Estimated by a model fitted to DFT

Formula & Case & Functional & Binding energy for Ag_Si(+1) + Al_Si(-1) → Ag_Si–Al_Si(0) [eV] \\
\hline
silicon & single Ag atom replacing Si immediately neighbouring Al occupying one Si site & ML-HSE06 & 1.21 \\